Formula; Space group; System; Functional; Remark; Result
tetragonal Ba16ZnSc7Mo8O48; I4mm, no. 107; -; ML-r2SCAN+U; -; average electron effective mass 1.51 m_e
Pt (001) on rock salt-type NaCl (110); -; -; ML-r2SCAN+rVV10 with HSE06 band edges; -; n-type Schottky barrier 3.14 eV
NiCd/a-HfO2 stack; -; -; ML-r2SCAN; a learned potential made the glass; unrelaxed W_sep 0.70 J/m^2
CuAl–F-terminated diamond (111) interface; -; -; ML-r2SCAN with HSE06 band edges; this method failed a lab check; n-type Schottky barrier 0.53 eV
amorphous Zn29.5In8.9Zr6.2O55.4; -; -; ML-r2SCAN+rVV10; a learned potential made the glass; elastic modulus 101 GPa
CuZn (110) on rutile-type SnO2 (100); -; -; ML-r2SCAN+rVV10; this method failed a lab check; work of interfacial separation per unit area 1.32 J/m^2
monoclinic CsSrAsS4; P2_1/m, no. 11; (20-1)-oriented surface; ML-r2SCAN; -; surface energy σ 0.18 J/m^2
hexagonal Ba6Ti4P2WN10; P6_3/m, no. 176; -; ML-r2SCAN; without LO-TO splitting; ω_max(Γ) 937 cm-1
triclinic Ca2PuTeCl4O5; P-1, no. 2; -; ML-r2SCAN+U+rVV10; -; incompressibility 39.4 GPa
triclinic Li5Ta3O10; P-1, no. 2; -; ML-r2SCAN; -; heat of formation -2.82 eV per atom
monoclinic Ag2PdO4; C2/m, no. 12; -; ML-HSE06; -; estimated bandgap 0.00 eV
tetragonal Cu4TiS4; I-42m, no. 121; (001)-oriented surface, from the bulk band edges; ML-HSE06; -; VBM depth below vacuum 6.75 eV
MgS–Mg0.9375Hg0.0625S heterointerface on a (001) GaAs substrate; -; -; ML-HSE06 with spin–orbit coupling; this method failed a lab check; valence band offset (first layer relative to the second layer) -0.27 eV
orthorhombic Ir2Si (001) covered by HfO2 (100) [Pca2_1]; -; -; ML-r2SCAN+rVV10; this method failed a lab check; interface separation energy 1.76 J/m^2
triclinic La4Zn5P; P-1, no. 2; (-111)-oriented surface; an ML model of the study of adsorption in HSE06 (starting from r2SCAN's structures); -; HSE06 adsorption energy of H -0.79 eV
monoclinic Cu2MnSnTe3S; Cm, no. 8; V_Cu center; ML-r2SCAN+rVV10 with HSE06 band edges; further charges may be stable; (0/-) acceptor level above the valence band 0.04 eV